Estimates from a network trained on simulations for known or invented materials.

formula, symmetry, case, theory, remark, transition level above valence band (+1/0) [eV]
C4H6AgN3, I-42d, Te on N's site, ML-r²SCAN+rVV10 with HSE06 band edges, further charges may be stable, 1.77
Li2CaSi, P-43m, interstitial Ca, ML-r²SCAN with HSE06 band edges, further charges may be stable, 0.57
TeSe2, R-3m, F at the Te position, ML-DD-RSH-CAM, further charges may be stable, 0.30
Cd2(Te2O5)(TeO3), P-1, O vacancy, ML-DD-RSH-CAM, further charges may be stable, 2.97
Ca6ZrO8, Fm-3m, Nb at the Zr position, ML-HSE06, further charges may be stable, 4.44
InGaO3, R-3, Si on Ga's site, ML-HSE06, further charges may be stable, 3.42
B3AsPS3, P-1, S vacancy, ML-HSE06, further charges may be stable, 0.19
tricalcium tungstate, R-3, Al at the W position, ML-DD-RSH-CAM, further charges may be stable, 2.53
La2AgScTe5, Cmc21, vanadium at the La position, ML-r²SCAN+rVV10 with HSE06 band edges, further charges may be stable, 0.01
zinc silicon nitride, Pna21, P at the Si position, ML-DD-RSH-CAM, further charges may be stable, 5.66
Mg2Zn3SeS4, I-4m2, Ga at the Zn position, ML-DD-RSH-CAM, further charges may be stable, 4.07
lead sulfide, Fm-3m, Mg at the Pb position, ML-r²SCAN+rVV10 with HSE06 band edges, further charges may be stable, 0.01
HgIn4As4Se, R3m, La at the Hg position, ML-r²SCAN+rVV10 with HSE06 band edges, further charges may be stable, 0.28
Cu2InAlS4, I-42m, Si at the Cu position, ML-r²SCAN with HSE06 band edges, further charges may be stable, 1.64
Na2ZnSnSbAs, P212121, interstitial Sb, ML-HSE06, further charges may be stable, 0.38
CsNbWO6, Cc, interstitial O, ML-r²SCAN with HSE06 band edges, further charges may be stable, 1.75
Ba2GaNbO6, Fm-3m, W at the Nb position, ML-r²SCAN with HSE06 band edges, further charges may be stable, 3.82
BaGa2O4, P21/c, Ga on Ba's site, ML-HSE06, further charges may be stable, 3.14
ZnGa3ON3, P1, Si at the Ga position, ML-DD-RSH-CAM, further charges may be stable, 3.17
ReB3O8, Amm2, N at the O position, ML-HSE06, further charges may be stable, 0.69
Sr2P2S6, P21/c, Te at the S position, ML-r²SCAN with HSE06 band edges, further charges may be stable, 0.66
palmierite (potassium lead sulfate), -, Ba at the K position, ML-r²SCAN with HSE06 band edges, further charges may be stable, 5.05
MgCa2N2, P-3m1, Cu in an interstitial position, ML-HSE06, further charges may be stable, 2.33
CaHfGeO5, C2/c, Ge on the Hf site, ML-DD-RSH-CAM, further charges may be stable, 2.01
boron arsenide, F-43m, O at the As position, ML-HSE06, further charges may be stable, 0.29
Sr4Co3O10, P21/c, O vacancy, ML-HSE06, further charges may be stable, 1.54
Mg4Ta2O9, P21, Ta on the Mg site, ML-HSE06, further charges may be stable, 4.91
zinc sulfide, R3m, Li at the Zn position, ML-DD-RSH-CAM, further charges may be stable, 0.41
AsO(PO4), P4/n, As vacancy, ML-HSE06, further charges may be stable, 1.80
CsTaB2O6, Pmn21, Ge on B's site, ML-HSE06, further charges may be stable, 3.00
boron nitride, P63mc, interstitial B, ML-HSE06, further charges may be stable, 3.02
Cd3ZnS4, P-43m, In at the Cd position, ML-r²SCAN with HSE06 band edges, further charges may be stable, 2.32